Surrogate-model predictions

Fd-3m Bi2Ir2O7(111) covered by Pmn2_1 TaIrTe4(001) was studied in ML-estimated r2SCAN+rVV10, where its work of separation equals 0.95 J/m2.

P2_1/m HfSe3(001) covered by Pnma Ca2GeO4(010) was studied in ML-estimated r2SCAN+rVV10, where its work of separation equals 0.34 J/m2.

Within ML-estimated r2SCAN+rVV10, Pmmn TaNi3(100) on Fm-3m Pb(110) is found to have a work of separation of 2.28 J/m2.

I4/mmm Ba2ZrO4(001) covered by R3m GeTe(11-20) was studied in ML-estimated r2SCAN+rVV10, where its work of separation equals 0.44 J/m2.

Pa-3 RuS2(100) covered by F-43m ZnSe(100) was studied in ML-estimated r2SCAN+rVV10, where its work of separation equals 1.07 J/m2.

Fm-3m Rh(100) covered by P6_3/mmc La(0001) was studied in ML-estimated r2SCAN+rVV10, where its work of separation equals 4.45 J/m2.

P-31m SrSb2O6(10-11) covered by Imm2 Cu2SnTe3(121) was studied in ML-estimated r2SCAN+rVV10 (remark: this method failed a lab check: work of separation), where its work of separation equals 0.61 J/m2.

Within ML-estimated r2SCAN+rVV10, Fm-3m DyH2(111) covered by P6/mmm YB2(10-11) is found to have a work of separation of 1.76 J/m2.

Within ML-estimated r2SCAN+rVV10, R-3m Y2C(10-14) covered by P-3m1 Sb2Te(0001) is found to have a work of separation of 2 J/m2.

I4/mcm W5Si3(100) on P-3m1 BaMg2Sb2(10-11) was studied in ML-estimated r2SCAN+rVV10 (remark: this method failed a lab check: work of separation), where its work of separation equals 1.47 J/m2.

Fd-3m LiGa(111) covered by P6/mmm NbB2(10-11) was studied in ML-estimated r2SCAN+rVV10, where its work of separation equals 1.63 J/m2.

Within ML-estimated r2SCAN+rVV10, Fm-3m K2Te(110) covered by Pm-3m Ti3AlN(100) (remark: this method failed a lab check: work of separation) is found to have a work of separation of 0.76 J/m2.

Within ML-estimated r2SCAN+rVV10, Im-3m Mo(110) covered by R-3m As(0001) is found to have a work of separation of 2.1 J/m2.

Within ML-estimated r2SCAN+rVV10, P2_12_12 Pd7Se4(110) covered by P6/mmm CoSn(10-10) is found to have a work of separation of 2.99 J/m2.

I4_1/a SrMoO4(101) covered by I4/mmm Bi2O2Se(112) was studied in ML-estimated r2SCAN+rVV10, where its work of separation equals 0.8 J/m2.

Pm-3m HoRh(110) on Fm-3m LaBi(100) was studied in ML-estimated r2SCAN+rVV10, where its work of separation equals 1.64 J/m2.